ML estimates for known or invented materials:

With ML-HSE06 with spin–orbit coupling, we obtain for HgxMg1−xTe (x = 0.375)/Hg0.375Mg0.625S0.4375Te0.5625, pseudomorphic on MgSe0.5625Te0.4375(001) (remark: this method failed a lab check) a CBO (second layer relative to the first layer) of -0.31 eV.
Calculations on InxGa1−xAs (x = 0.375)/GaAs1−xPx (x = 0.5), pseudomorphic on GaAs(001) with ML-HSE06 with spin–orbit coupling (remark: this method failed a lab check) yield a CBO (second layer relative to the first layer) of 0.60 eV.